1. Fm-3m YSe(100) on Pnma InSbS3(001): ML-r²SCAN+rVV10 with HSE06 band edges (remark: this method failed a lab check) n-type Schottky barrier 0.12 eV
2. Sc5Si3 in contact with Si(111), with H segregated at the interface: ML-r²SCAN with HSE06 band edges (remark: this method failed a lab check) n-type Schottky barrier 0.19 eV
3. La1 Li4 P2 Se10 Tl2 (No. 2): ML-r²SCAN+rVV10 (remark: without LO-TO splitting) highest Γ-point phonon frequency 471 1/cm
4. F6 Sn1 Zr1(10-1) (No. 1): ML-r2SCAN specific surface energy 0.32 J m⁻²
5. In2 Nb1 (No. 63): ML-r²SCAN, quasi-harmonic to first order mean linear thermal expansion coefficient at 300 K from r2SCAN 11.5 ppm/K
6. RuAl(110) on Sr-ended SrHfO3(010) (orthorhombic perovskite structure): ML-r²SCAN+rVV10 with HSE06 band edges n-type Schottky barrier 2.39 eV
7. Nb8 O24 Rb7 (No. 146), neutral O vacancy, O-rich: ML-r2SCAN E_f -0.34 eV
8. ZrWC2 (P63/mmc), (20-23) surface: ML-r2SCAN specific surface energy 2.88 J m⁻²
9. Dy9 Ga2 In1 O18 (No. 173): ML-r2SCAN r2SCAN-BTE orientationally averaged lattice thermal conductivity at 300 K in the isotopically pure limit 2.61 W/mK
10. Al3 Fe6 Ga1 Ge6 Si2 (No. 36): ML-r2SCAN electron-phonon resistivity at 300 K 73 μΩ·cm
11. Cd6 K2 Te7 (No. 102): ML-r²SCAN+rVV10 bulk elastic modulus 25.8 GPa
12. La1 O5 Sc1 Si1 (No. 2), Sc-on-La antisite: ML-r²SCAN with HSE06 band edges (remark: further charges may be stable) (1+/0) CTL above the VBM 0.91 eV
13. Ag1 C1 F3 O3 Te1(01-12) (No. 148): ML-r²SCAN+rVV10 specific surface energy 0.22 J m⁻²
14. F15 H3 K3 N1 O1 Ti2 (No. 1): ML-r2SCAN CBM effective mass 36 m₀
15. O64 Pd1 Sn24 Ti7 (No. 8): ML-r2SCAN E_f -2.09 eV/atom
16. cubic CdSe(110)/Sb2TeSe2(0001): ML-r²SCAN+rVV10 with HSE06 band edges Ev(CdSe) - Ev(Sb2TeSe2) -0.77 eV
17. Ta2Co in contact with AlGaN2(10-10): ML-r²SCAN with HSE06 band edges (remark: this method failed a lab check) n-type Schottky barrier 1.49 eV
18. NiGeSe3 homobilayer: ML-r²SCAN+rVV10 (remark: this method failed a lab check) interlayer separation energy 0.296 J m⁻²
19. melt-quenched amorphous W0.33Ta0.31Ba0.19Hf0.17O2.295: ML-r²SCAN+rVV10 (remark: a learned potential made the glass) gravimetric density 6.69 g cm⁻³
20. C4 Ge1 Si3 (No. 115): ML-r²SCAN, quasi-harmonic to first order mean linear thermal expansion coefficient at 300 K from r2SCAN 2.5 ppm/K
21. melt-quenched amorphous Nb0.52Al0.48O2.02: ML-r²SCAN with HSE06's shift (remark: a learned potential made the glass; this method failed a lab check) estimated Tauc optical gap 4.35 eV
22. GeSe monolayer/Ru(0001): ML-r²SCAN+rVV10 unrelaxed work of separation W_sep 2.51 J m⁻²
23. Cd2 O6 Rb3 Sb1 (No. 148): ML-r2SCAN r2SCAN-BTE orientationally averaged lattice thermal conductivity at 300 K in the isotopically pure limit 2.98 W/mK
24. In0.75Ga0.25As/In0.5Al0.125Ga0.375As0.8125Sb0.1875 on InP(001): ML-HSE06 with spin–orbit coupling (remark: this method failed a lab check) Ev(In0.75Ga0.25As) - Ev(In0.5Al0.125Ga0.375As0.8125Sb0.1875) -0.12 eV
25. Sn3H18C6O7 (No. 62): ML-r²SCANh static k value 4.98
26. Ge1 O1 Sr1 Te2(001) (No. 19), from the bulk band edges: ML-HSE06 IP 5.29 eV
27. ZrGa2 on InAs(001): ML-r²SCAN with HSE06 band edges (remark: this method failed a lab check) n-type Schottky barrier -0.45 eV
28. amorphous Se63Sc33Y4 oxide: an ML model of a learned potential specific mass 3.71 g cm⁻³
29. Cr1 O8 Pt3(0001) (No. 186): ML-r2SCAN electron work function 6.93 eV
30. melt-quenched amorphous Zr0.42Hf0.36Te0.22OxNy (N/(N+O) = 0.17): ML-r²SCAN+rVV10 (remark: a learned potential made the glass) Young's modulus (Y) 119 GPa
31. double perovskite Sr2MgUO6: ML-r2SCAN r2SCAN-BTE orientationally averaged lattice thermal conductivity at 300 K in the isotopically pure limit 3.18 W/mK
32. Ca1 O8 P2 Ti1 (No. 164): ML-r2SCAN (remark: without LO-TO splitting) highest Γ-point phonon frequency 1213 1/cm